{"compound": "Y6SbS5", "space_group": "C2/m", "method": "ML-r2SCAN", "volume [Å³ per atom]": 22.4}
{"compound": "Pd-Fe compound Pd5Fe3", "space_group": "Cmmm, #65", "method": "ML-r2SCAN", "volume [Å³ per atom]": 14.1}
{"compound": "titanium selenide Ti4Se", "space_group": "Cmce, #64", "method": "ML-r2SCAN", "volume [Å³ per atom]": 16.8}
{"compound": "americium manganese nitride Am4MnN3", "space_group": "P-6, #174", "method": "ML-r2SCAN", "volume [Å³ per atom]": 17.2}